Estimates, from a fitted model

For each compound: ML-estimated E_g [eV]; ML-estimated average volume per atom [Å³]; ML-estimated bulk modulus B [gigapascals]; ML-estimated formation enthalpy [eV/atom]
LuTeBr = 2.3, 33.0, 24.7, -1.72
NaBiSO = 1.5, 19.52, 46.1, -1.15
GaBiSO6 (P312, No. 149) = 4.1, 12.06, 120, -1.62
AlSnPSe = 1.2, 23.9, 38.6, -0.60
Bi0.9Sb1.1GaO4Cl = 2.7, 15.66, 66, -1.62
EuCoW2O9 = 3.1, 12.48, 130, -2.43
TlBi2S4Cl = 1.3, 25.4, 34.8, -0.48
Ar0.95Ir0.05 = 9.8, 37.4, 3.45, -0.82
Hg0.58Mn0.42Ga2S4 = 2.7, 22.1, 47.9, -0.83
Pr0.06Tm0.94CrO3 (Pnma) = 3.2, 10.85, 202, -3.23
CdAg1.98Au0.02P2S6 = 2.5, 21.3, 33.2, -0.38
PNO0.94Te0.06 = 5.3, 13.12, 60, -1.26
Li2CsSb0.9As0.1 = 1.3, 29.7, 17.0, -0.65
Zn0.3Cd0.7S = 2.7, 23.4, 64, -0.84
Cs0.95Tl0.05Ce2CuSe4 (Cmcm, No. 63) = 1.5, 29.5, 36.6, -1.75
FeSbSe = 0.26, 18.14, 101, -0.28
Lu0.64Er0.36VO4 = 3.6, 13.01, 141, -3.14
Dy3O4 (I-43d, No. 220) = 4.6, 14.90, 149, -3.84
Fe2As2.4P0.6RhS12 = 1.2, 21.8, 29.2, -0.33
K1.5Tl4.5CuTe2O10 = 2.3, 17.24, 46.7, -1.14
Na5SrPS4Br4 = 3.6, 25.8, 21.8, -1.50
Ag0.78Sc0.87Ga0.13Se2 = 1.2, 22.3, 64, -1.22
SrAuSCl = 2.6, 24.8, 38.2, -1.57
Rb2GeTeBr6 = 1.8, 35.0, 14.1, -1.16